# Estimates from a network trained on simulations for known or invented materials (not calculations)

Q: What does ML-DFT-r2SCAN give for ScFeSi2 (Pbam)?
A: The Drude plasma frequency is 1.8 eV.